Estimated by a model fitted to DFT

Zn(0001) in contact with scheelite-structured CaWO4(112) / surrogate r2SCAN+rVV10 (remark: this method failed a lab check: a work of adhesion's change between two substrates) / work of separation: 0.4 J/m²
P42/mnm MoO2(001) on Im-3m W(100) / surrogate r2SCAN+rVV10 / work of separation: 4.1 J/m²
film of LaCu2(10-11) (P6/mmm) on NbAs(103) (I41md) / surrogate r2SCAN+rVV10 / work of separation: 2.2 J/m²
film of Mo3Al2C(100) (P4132) on Sr3SiO(010) (Pnma) / surrogate r2SCAN+rVV10 (remark: this method failed a lab check: work of separation) / work of separation: 2.2 J/m²
film of RhTe(10-10) (P63/mmc) on CuAl2(211) (I4/mcm) / surrogate r2SCAN+rVV10 / work of separation: 1.8 J/m²
P-6m2 MoC(10-11) on I4/mmm TiAl3(101) / surrogate r2SCAN+rVV10 / work of separation: 3.5 J/m²
film of AlSb(111)A (F-43m) on GeSb2Te4(0001) (R-3m) / surrogate r2SCAN+rVV10 / work of separation: 0.5 J/m²
film of HfIr3(111) (Pm-3m) on NdCd(110) (Pm-3m) / surrogate r2SCAN+rVV10 / work of separation: 3.4 J/m²
film of NbIr(101) (P4/mmm) on WC(11-20) (P-6m2) / surrogate r2SCAN+rVV10 / work of separation: 5.3 J/m²
R-3m PdCoO2(0001) on Pm-3m LaZn(100) / surrogate r2SCAN+rVV10 / work of separation: 5.3 J/m²
film of WTe2(001) (Pmn21) on TaB(010) (Cmcm) / surrogate r2SCAN+rVV10 / work of separation: 2.1 J/m²
film of Ti5Si3(10-10) (P63/mcm) on TaSb2(001) (C2/m) / surrogate r2SCAN+rVV10 / work of separation: 3.5 J/m²